crystalline Al3W/amorphous hafnium oxide gate stack by ML-r2SCAN meta-GGA (remark: a learned potential made the glass; this method failed a lab check) -> effective work function 3.7 eV
largely disordered RuZr/amorphous alumina gate stack, with 4.5 interfacial O atoms per nm² by ML-r2SCAN meta-GGA (remark: a learned potential made the glass; this method failed a lab check) -> effective work function 3.9 eV
Mg3Al on amorphous ZrO2 by ML-r2SCAN meta-GGA (remark: a learned potential made the glass; this method failed a lab check) -> effective work function 3.5 eV
Cr3Mo/amorphous zirconia gate stack by ML-r2SCAN meta-GGA (remark: a learned potential made the glass; this method failed a lab check) -> effective work function 4.1 eV